Surrogate-model predictions for materials that may not exist (not calculations)

Calculations on the NiSb2/AlN(000-1) contact with ML-r2SCAN with HSE06 band edges (remark: this method failed a lab check) yield a ΦBn of 3.1 eV.

Calculations on K0.5Na0.5TaO3/SrSnO3 on PbHf0.25Sn0.75O3(001) with an ML model of a dielectric-dependent hybrid+SOC (remark: this method failed a lab check) yield a VBM of K0.5Na0.5TaO3 relative to SrSnO3 of 0.6 eV.

With ML-HSE06, on the structure from r2SCAN, we obtain for orthorhombic VBa3O6 (space group Cmc2_1) an electronic dielectric constant of 3.8.

With ML-r2SCAN+rVV10 with HSE06 band edges, we obtain for the Pr2O2Te(103)/CuGaS2(101) interface (remark: 4f levels left out) a VBM of Pr2O2Te relative to CuGaS2 of 0.5 eV.

With ML-r²SCAN, we obtain for HfSnN (space group P3m1) a formation energy per atom of -1.0 eV per atom.

With ML-r2SCAN+rVV10, we obtain for triclinic Sc(OH)Cl2·5H2O (space group P-1) a B0 of 24 GPa.

With ML-r²SCAN, we obtain for amorphous Nb58Pt32Al10 (remark: a learned potential made the glass; the modulus is about 15% above a fully relaxed glass's) a Young's modulus (Y) of 138 GPa.

With ML-r²SCAN, we obtain for the TiH2/GaP(001) contact a specific interface energy γi of 0.7 J m⁻².

With ML-r2SCAN+rVV10 with HSE06 band edges, we obtain for Ti5Se4(100) on top of CdZnTe2(112) [zincblende (110)] (remark: this method failed a lab check) a ΦBn of 0.4 eV.

With ML-r²SCAN, we obtain for cubic Pt21Ru7Ni20 (space group Im-3m) a Drude plasma energy ħΩ_p of 3.9 eV.

Calculations on a-Ga0.47In0.36Hf0.17O1.585 with ML-r²SCAN (remark: a learned potential made the glass) yield a static dielectric constant ε0 of 15.

With ML-r2SCAN+U, we obtain for cubic CuKF3 (space group Pm-3m) (300 K) a phonon thermal conductivity of the isotopically pure crystal of 2.8 W m⁻¹ K⁻¹.